We take the ML-estimated elastic constant C11 of CuS3 to be 80 GPa. We take the ML-estimated thermal conductivity of tetragonal Li5CsSe3 (P4_2/mnm) to be 1.70 W/(m K). We take the ML-estimated band gap of AlH5CN2Br3 to be 4.66 electron volts. We take the ML-estimated highest phonon frequency of monoclinic MgSrSb3P5O2 (P2_1/c) to be 650 cm-1.